PoTe2 (P6_3/mmc) was studied in ML-r2SCAN+rVV10, where its formation energy equals -0.03 eV per atom.
Within ML-r²SCAN, the (20-1) surface plane of Fr2ThSe3 (C2/m) is found to have a surface energy of 0.23 J/m².